{"formula": "Sr2HfO4", "sg": "Pbam, orthorhombic", "xc": "ML-r2SCAN0", "εs": 16.3}
{"formula": "MgRhTa", "sg": "Pnma, orthorhombic", "xc": "ML-r²SCAN", "electrical resistivity at 300 K [μΩ cm]": 37.9}
{"formula": "TiO2-Ga2O3-SiO2-Al2O3 glass (31 mol% SiO2, 20 mol% Ga2O3 and 9 mol% Al2O3, balance TiO2)", "xc": "ML-r2SCAN with HSE06's shift", "remark": "a learned potential made the glass; this method failed a lab check", "predicted Tauc gap [eV]": 4.45}
{"formula": "MgGa2O4", "sg": "Fd-3m", "case": "(311) surface", "xc": "ML-RPBE", "E_ads of OOH (RPBE) [eV]": 3.56}
{"formula": "Li4Cu2GeS2", "sg": "P-3m1, trigonal", "xc": "ML-r2SCANh", "predicted energy gap [eV]": 0.41}
{"formula": "Zr6NiSn2", "sg": "P-62m, hexagonal", "xc": "ML-r²SCAN", "formation energy per atom [eV per atom]": -0.48}
{"formula": "Cs5Rb3CuCl11", "sg": "Cm, monoclinic", "xc": "ML-r2SCAN+rVV10", "hole effective mass mp* [m₀]": 11.3}
{"formula": "ZrO2-TeO2-TiO2-Nb2O5 glass (19.6 mol% TeO2, 11.3 mol% TiO2 and 3.1 mol% Nb2O5, balance ZrO2)", "xc": "ML-r2SCAN+rVV10", "remark": "a learned potential made the glass", "mass per unit volume [g/cc]": 5.26}